Surrogate-model predictions for materials that may not exist (not first-principles results):

[ML-r2SCAN with HSE06 band edges] AlSiP (P3m1, No. 156), O_P (remark: further charges may be stable): transition level above valence band (+1/0) = 1.18 eV
[ML-DD-RSH-CAM] titanium tin oxide (TiSnO3) (P21/m, No. 11), Sb_Sn (remark: further charges may be stable): transition level above valence band (+1/0) = 2.50 eV
[ML-HSE06 hybrid DFT] magnesium calcium oxide (MgCaO2) (P3m1, No. 156), H_i (remark: further charges may be stable): transition level above valence band (+1/0) = 3.82 eV
[ML-r2SCAN with HSE06 band edges] CaZnSi2O6 (C2/c, No. 15), v_Si (remark: further charges may be stable): transition level above valence band (+1/0) = 1.39 eV
[ML-r2SCAN+rVV10 with HSE06 band edges] ordered Hg0.5Zn0.5Te (P3m1, No. 156), Te_i (remark: further charges may be stable): transition level above valence band (+1/0) = 0.22 eV
[ML-DD-RSH-CAM] Li2BiSbS4 (P2/m, No. 10), v_S (remark: further charges may be stable): transition level above valence band (+1/0) = 1.16 eV
[ML-r2SCAN with HSE06 band edges] Be2Ge2AsP3 (C2, No. 5), S_As (remark: further charges may be stable): transition level above valence band (+1/0) = 1.29 eV
[ML-r2SCAN with HSE06 band edges] strontium vanadium sulfide (Sr3V2S8) (R-3m, No. 166), vanadium-on-S antisite (remark: further charges may be stable): transition level above valence band (+1/0) = 1.59 eV
[ML-HSE06 hybrid DFT] Ga4C2SeS (I-4, No. 82), Co_Ga (remark: further charges may be stable): transition level above valence band (+1/0) = 0.06 eV
[ML-HSE06 hybrid DFT] Na3Ga2Bi2P3O15 (C2/c, No. 15), Ga_P (remark: further charges may be stable): transition level above valence band (+1/0) = 0.97 eV
[ML-DD-RSH-CAM] strontium zinc tin sulfide (Sr2ZnSnS5) (Cmc21, No. 36), Cl_S (remark: further charges may be stable): transition level above valence band (+1/0) = 2.06 eV
[ML-r2SCAN with HSE06 band edges] Y3ONS2 (C2/m, No. 12), Zr_Y (remark: further charges may be stable): transition level above valence band (+1/0) = 3.08 eV
[ML-r2SCAN+rVV10 with HSE06 band edges] Se (P3121, No. 152), Br_Se (remark: further charges may be stable): transition level above valence band (+1/0) = 0.58 eV
[ML-HSE06 hybrid DFT] BaCa3AsO6 (P21/c), interstitial O (remark: further charges may be stable): transition level above valence band (+1/0) = 0.24 eV
[ML-r2SCAN with HSE06 band edges] FePS (P21/c), Mg on S's site (remark: further charges may be stable): transition level above valence band (+1/0) = 0.69 eV
[ML-r2SCAN with HSE06 band edges] wurtzite-derived Mg2PN3, Cu_Mg (remark: further charges may be stable): transition level above valence band (+1/0) = 0.40 eV